compound  theory  remark  barrier height ΦBp [eV]
AlAs(001) with a Nb3Ga overlayer  ML-r2SCAN with HSE06 band edges  this method failed a lab check  1.23
AlGaN2(000-1) with a TiNi overlayer  ML-r2SCAN with HSE06 band edges  this method failed a lab check  2.92
AlN(0001) with an YPt2 overlayer  ML-r2SCAN with HSE06 band edges  this method failed a lab check  2.49
CaGe2 on GaSb(001)  ML-r2SCAN with HSE06 band edges  this method failed a lab check  0.45
SiGe(110) with a CaAl2 overlayer  ML-r2SCAN with HSE06 band edges  this method failed a lab check  0.37
ZnO(10-10) with a HfRu overlayer  ML-r2SCAN with HSE06 band edges  this method failed a lab check  2.74
NbRh3 on BAs(001)  ML-r2SCAN with HSE06 band edges  this method failed a lab check  0.40
BAs(110) with an Au3Cu overlayer  ML-r2SCAN with HSE06 band edges  this method failed a lab check  0.38
GaN(000-1) with an YCu2 overlayer  ML-r2SCAN with HSE06 band edges  this method failed a lab check  2.44
InGaP2(001) with a NbIr overlayer  ML-r2SCAN with HSE06 band edges  this method failed a lab check  1.00
O-terminated diamond(111) with a Cu2As overlayer  ML-r2SCAN with HSE06 band edges  this method failed a lab check  1.33
ZnO(10-10) with a Sc5Sn3 overlayer  ML-r2SCAN with HSE06 band edges  this method failed a lab check  2.80
H-terminated diamond(100) with a ScP overlayer  ML-r2SCAN with HSE06 band edges  this method failed a lab check  0.67
VPd3 on AlN(000-1)  ML-r2SCAN with HSE06 band edges  this method failed a lab check  2.77
6H-SiC(000-1) with a Zr2Pd overlayer  ML-r2SCAN with HSE06 band edges  this method failed a lab check  1.99
Ge(111) with a Zr3In overlayer  ML-r2SCAN with HSE06 band edges  this method failed a lab check  0.17
Cu2As on GaN(000-1)  ML-r2SCAN with HSE06 band edges  this method failed a lab check  1.37
GaN(0001) with a BaSi overlayer  ML-r2SCAN with HSE06 band edges  this method failed a lab check  3.03
β-Ga2O3(100) with a ScSb overlayer  ML-r2SCAN with HSE06 band edges  this method failed a lab check  4.03
diamond(100) with a Mo overlayer  ML-r2SCAN with HSE06 band edges  this method failed a lab check  1.21
4H-SiC(0001) with a Ru2B3 overlayer  ML-r2SCAN with HSE06 band edges  this method failed a lab check  1.82
CdTe(110) with a Hf2Si overlayer  ML-r2SCAN with HSE06 band edges  this method failed a lab check  1.22
6H-SiC(0001) with an Er5Ga3 overlayer  ML-r2SCAN with HSE06 band edges  this method failed a lab check; 4f levels left out  2.05
YNi on diamond(110)  ML-r2SCAN with HSE06 band edges  this method failed a lab check  1.10
AlGaN2(0001) with a ScAg overlayer  ML-r2SCAN with HSE06 band edges  this method failed a lab check  2.80
PdSn on ZnO(10-10)  ML-r2SCAN with HSE06 band edges  this method failed a lab check  2.42
N-terminated diamond(100) with a Rh overlayer  ML-r2SCAN with HSE06 band edges  this method failed a lab check  2.05
GaN(000-1) with a NbCr2 overlayer  ML-r2SCAN with HSE06 band edges  this method failed a lab check  2.49
GaP(100) with a ScIn3 overlayer  ML-r2SCAN with HSE06 band edges  this method failed a lab check  1.42
Si(110) with a ScCu2Ga overlayer, with segregated Se  ML-r2SCAN with HSE06 band edges  this method failed a lab check  0.84
3C-SiC(100) with an AuIn2 overlayer  ML-r2SCAN with HSE06 band edges  this method failed a lab check  1.71
α-Ga2O3(0001) with a Mg2Au overlayer  ML-r2SCAN with HSE06 band edges  this method failed a lab check  4.54